These calculated values have been blurred a little, so none is exact

Crystal & Space group & System & Method & Remark & Result \\
\hline
β-gallia & C2/m & migration of the Zn$_{\mathrm{Ga}}$–Va$_{\mathrm{Ga}}$ pair, q = -4 & approximate r²SCAN & The guest and the vacancy have formal charges of one sign, so they may repel, and be kept together only by the definition & migration barrier (along [0 0 1]) 1.97 eV \\
tetragonal stannous oxide & P4/nmm & interstitial Cl (Cl$_{\mathrm{i}}$) diffusion, q = -1 & approximate r²SCAN & - & migration barrier (within the (0 0 1) plane) 0.28 eV \\